Estimates, from a fitted model

For each compound: ML-estimated thermal conductivity [W m⁻¹ K⁻¹]; ML-estimated Debye temperature θ_D [kelvin]; ML-estimated hardness [HV]; ML-estimated polycrystalline bulk modulus [gigapascals]; ML-estimated energy of formation [eV/atom]
Mn5Si0.67P0.33B2 = 8.9 588 1286 167 -0.41
B0.1C0.9 = 243 1577 6720 320 0.06
Ti0.9Fe0.1AsS (P21/c, #14) = 2.42 431 565 101 -1.03
Li3SeO3N = 2.40 421 228 44.1 -1.45
Mg0.94Zn0.06O = 15.0 887 926 162 -3.05
KCaAlF6 = 2.76 424 249 54 -3.88
Cd0.9672Bi0.0333Sb0.0083Se0.9912 = 3.24 178 99 52 -0.67
Al0.75B0.25N = 17.7 987 2013 225 -1.48
RbBa2Nb3O10 = 1.64 383 633 91 -3.05
Ge0.13Pb0.87Se = 0.96 168 61 49.3 -0.46
Cu3NbS3.31Se0.69 = 2.87 285 360 44.7 -0.69
BaZrSe3 = 0.79 223 230 61 -1.89
PdBiSeCl2 = 0.82 170 119 41.5 -0.67
TlSbO2 = 2.03 181 146 26.8 -1.19
Ba0.31Sr0.69SnO3 = 3.29 522 1001 167 -2.60
RuSi2 = 16.8 600 1263 199 -0.50
SrAg2SnSe4 = 0.494 164 130 36.7 -0.78
PSe3Br15 = 0.60 116 65 9.9 -0.27
Mg3Sn3B6Te2Se13 = 1.34 219 293 38.5 -0.51
La2C2.349N0.6 = 3.58 350 788 99 -0.65
NaMgP = 4.54 432 325 42.5 -0.77
YbB3C3 = 27.7 594 1890 176 -0.39
Br16Tc7 = 1.76 127 115 12.8 -0.52
TmRhSb = 10.5 249 506 119 -1.03
Bi3Ga5O12 = 3.95 378 687 102 -1.83
SrFe2CoAs3 = 2.37 274 507 67 -0.50
Be0.6Pd0.4Se (F-43m, #216) = 6.5 278 328 72 -0.65
ZnSnAs = 12.2 238 331 54 -0.13
Eu2SrGa2O7 = 3.89 425 928 138 -2.95
Zn0.97Cd0.03Se = 8.6 272 134 63 -0.85
EuIF = 1.35 179 168 35.0 -3.08
In0.1Fe1.9O3 (C2/m, #12) = 7.5 554 845 197 -1.70